Estimated by a model fitted to DFT

ML-predicted HSE06 predicts that the nearest-neighbour pair of substitutional Br on the N site and Na at an interstitial site in wurtzite AlN (remark: shallow levels aren't counted) has a E(+3/+1) − E_VBM of 3.64 eV.
ML-estimated HSE06 predicts that the 1NN complex of the I_O substitutional defect with Ca substituting for Hf in HfO2 (Pca21) (remark: shallow levels aren't counted) has a +4/+3 charge-state transition energy above the VBM of 0.32 eV.
surrogate HSE06 gives the nearest-neighbour pair of a single Mo atom replacing Zr and the F-on-O substitution in monoclinic ZrO2 (remark: shallow levels aren't counted) a transition level for +3/+2 relative to the VBM of 2.5 eV.
ML-estimated HSE06 predicts that Be in place of one In atom paired with a N atom occupying an O site in bixbyite In2O3 (remark: shallow levels aren't counted) has a +1/-1 thermodynamic level (from VBM) of 2.4 eV.
ML-HSE06 predicts that a single Be interstitial and La substituting for Ti side by side in anatase TiO2 (remark: shallow levels aren't counted) has a transition level above valence band (+3/+2) of 0.71 eV.
ML-estimated HSE06 gives Mn substituting for Cu with a single O vacancy as its nearest neighbour in cuprite Cu2O (remark: shallow levels aren't counted) an energy of the +1/0 transition above the valence band top of 1.4 eV.
ML-HSE06 gives Ta occupying one La site in the first coordination shell of a vacancy left by a missing O atom in hexagonal La2O3 (remark: shallow levels aren't counted) a transition level above valence band (-3/-4) of 5.1 eV.
ML-HSE06 gives the nearest-neighbour configuration of interstitial H and a single Fe interstitial in alpha-Al2O3 (R-3c) (remark: shallow levels aren't counted) a +3/+2 charge-state transition energy above the VBM of 2.75 eV.
ML-predicted HSE06 gives a N atom occupying an O site next to a Cl_i interstitial in rhombohedral LaAlO3 (remark: shallow levels aren't counted) a (+1/0) level measured from the valence band maximum of 1.86 eV.
ML-estimated HSE06 predicts that Ga on As's site next to interstitial C in zinc-blende GaAs (remark: shallow levels aren't counted) has a transition level above valence band (+1/0) of 0.13 eV.
surrogate HSE06 predicts that a nearest-neighbor pair of a manganese interstitial and lithium replacing a zinc atom in zinc-blende ZnSe (remark: shallow levels aren't counted) has an energy of the 0/-1 transition above the valence band top of 2.36 eV.
ML-predicted HSE06 predicts that a single Be atom replacing Si paired with Se at a site normally held by Si at nearest-neighbour distance in 4H-SiC (P63mc) (remark: shallow levels aren't counted) has a thermodynamic charge transition level (-1/-2) from the valence band of 2.97 eV.
ML-estimated HSE06 gives Mo replacing a Zn atom beside substitutional Li on the Zn sublattice in zinc-blende ZnS (remark: shallow levels aren't counted) a transition level above valence band (0/-1) of 2.3 eV.
estimated HSE06 predicts that a single Cl interstitial paired with B substituting for Be at nearest-neighbour distance in wurtzite BeO (remark: shallow levels aren't counted) has a transition level for 0/-2 relative to the VBM of 7.73 eV.
ML-HSE06 predicts that the Ga_Ge-N_i pair in germanium (remark: shallow levels aren't counted) has a position of the 0/-1 level above the VBM of 0.7 eV.
ML-HSE06 predicts that a H_i interstitial beside interstitial copper in diamond cubic Si (Fd-3m) (remark: shallow levels aren't counted) has a +2/0 level relative to the VBM of 0.04 eV.
ML-estimated HSE06 predicts that the 1NN complex of Na substituting for Ga with the Ag-on-In substitution in crystalline InGaZnO4, with Ga and Zn ordered in rows (remark: shallow levels aren't counted) has a 0/-1 thermodynamic level (from VBM) of 0.86 eV.
ML-estimated HSE06 gives a Lu_Zn substitution next to a N_O substitution in B4 ZnO (remark: shallow levels aren't counted) a +1/0 thermodynamic level (from VBM) of 0.81 eV.
ML-estimated HSE06 predicts that the S_O substitutional defect with interstitial Li as its nearest neighbour in cubic Y2O3 (remark: shallow levels aren't counted) has a E(+5/+3) − E_VBM of 0.7 eV.
ML-HSE06 predicts that one Br atom in place of a host N atom immediately neighbouring substitutional B on the Ga site in wurtzite GaN (P63mc) (remark: shallow levels aren't counted) has a E(+2/0) − E_VBM of 2.83 eV.
surrogate HSE06 predicts that the C_i-Co_i pair in beta-Ga2O3 (C2/m) (remark: shallow levels aren't counted) has a transition level above valence band (+2/+1) of 2.73 eV.
estimated HSE06 predicts that Se at a site normally held by Si and a single P atom replacing Si side by side in zinc-blende SiGe (an ordered alloy) (remark: shallow levels aren't counted) has a transition level for +1/0 relative to the VBM of 1.02 eV.
ML-HSE06 gives a single In atom replacing Sn paired with Cd substituting for Sn at nearest-neighbour distance in rutile SnO2 (remark: shallow levels aren't counted) a E(+1/0) − E_VBM of 0.35 eV.
ML-HSE06 predicts that B on N's site next to Zn on B's site in h-BN (P63/mmc) (remark: shallow levels aren't counted) has a location of ε(+1/0) above the valence band edge of 1.59 eV.
surrogate HSE06 predicts that Al on Si's site next to Ca on Si's site in alpha-quartz SiO2 (remark: shallow levels aren't counted) has a ε(+1/0) − E_V of 1.11 eV.